WO3 (space group P-1), F on O's site by ML-r2SCAN with HSE06 band edges (remark: further charges may be stable) → trap level Et − Ev (1+/0) 2.93 eV
Ba4 Cu2 O9 Sm2 (space group P-4n2, #118) by ML-r²SCAN → electron effective mass m* 3.6 m_0
CdS0.125Se0.875/Hg0.4375Cd0.5625Se heterojunction on a (110) GaSb substrate by ML-HSE06 + spin-orbit coupling (remark: this method failed a lab check) → Ev(CdS0.125Se0.875) - Ev(Hg0.4375Cd0.5625Se) -0.32 eV
amorphous B72Ba18Ti10 oxide by ML-r2SCAN with HSE06's shift (remark: a learned potential made the glass; this method failed a lab check) → predicted optical band gap (Tauc) 4.59 eV